Estimates, from a fitted model

For each compound: ML-estimated rigidity modulus [GPa]; ML-estimated formation enthalpy [eV/atom]; ML-estimated bulk modulus [GPa]; ML-estimated linear thermal expansion coefficient [10⁻⁶/K]; ML-estimated atomic volume Ω [Å³]
Zr0.92Nb0.08C0.94: 170 -1.06 220 7.2 13.19
Cs3Ni7: 12.3 0.11 30 23.1 25.2
GdAl2Pt3: 67 -1.09 160 10.4 17.25
Ti2Pt3: 74 -0.90 210 10.4 15.41
Ba2GeTe2S2: 14.7 -1.47 30 16.5 31.7
Cu3F10Pb2: 24.4 -2.08 56 15.1 13.43
DyTi3BPt3: 60 -0.93 180 9.8 15.83
Mn0.98Mg0.01Ca0.01Si0.1C0.9O3: 48.3 -1.94 110 12.8 10.42
CuAl0.47Cr0.53O2: 71 -2.03 170 6.8 10.55
orthorhombic ZnIn2O4 (zinc indate) [Pnma]: 61 -1.88 170 8.0 12.49
MnIr3: 172 -0.19 270 8.5 13.85
Na0.3K0.7F: 19.3 -2.95 36 32.8 16.97
MgMnF6: 38.5 -3.03 32 16.2 12.12
TiZn2SiO6: 71 -2.64 150 8.2 10.55
Lu1.96Sc0.04Ge2O7: 65 -2.90 160 4.0 12.65
RbEu2I5: 7.3 -1.85 16 28.4 43.9
Er2BaAl2O7: 95 -3.66 160 9.0 12.08
CuPd3: 49.0 -0.08 180 13.0 14.07
Ba2GeH2O5: 26.6 -2.32 59 13.3 14.55
Fe2.925Ca0.081Mg0.0669Mn0.0021Al1.9Si3O12: 94 -2.76 180 5.3 9.57
SrCoIn5: 30.0 -0.27 60 17.7 23.6
ScMoPd: 52 -0.45 150 9.9 17.10
hexagonal Sn2CS [P6_3/mmc]: 25.2 -0.03 52 12.8 20.3
BaPd4P: 37.1 -0.73 100 13.7 18.54